c-BN (001)–Ti$_{3}$SiC$_{2}$ interface | ML-r2SCAN with HSE06 band edges (remark: this method failed a lab check) | Φ$_{Bn}$ 2.33 eV
La$_{8}$SnAs$_{4}$O$_{2}$ [C2/m], (131) facet | ML-r2SCAN+rVV10 | surface energy per unit area 0.80 J m⁻²
AlF$_{3}$ (01-12) with a NiS (11-20) overlayer | ML-r2SCAN+rVV10 with HSE06 band edges (remark: this method failed a lab check) | Φ$_{Bn}$ 3.63 eV
La$_{2}$TiO$_{5}$ (001) on Ca$_{2}$PI (0001) | ML-r2SCAN+rVV10 with HSE06 band edges | ΔE$_{v}$ (film relative to the substrate) -0.72 eV